Machine-learning estimates, not calculations

Ta2AlC(0001) (P63/mmc) covered by La2BiO2(103) (I4/mmm) by ML-r²SCAN+rVV10 => interface separation energy 2.35 J/m^2